# Values estimated by a neural network for possibly hypothetical materials (not first-principles results)

We ran an ML model of the study of adsorption in HSE06+D4 (starting from r2SCAN's structures) on the (1 1 2) face of UV2O7(SeO3) [P-1] and found that its adsorption energy of H by HSE06+D4 is -0.94 eV.
When Ag3PS4(110) with a NiAl(110) overlayer is calculated with ML-r2SCAN+rVV10 with HSE06 band edges (remark: this method failed a lab check), the electron barrier is 1.14 eV.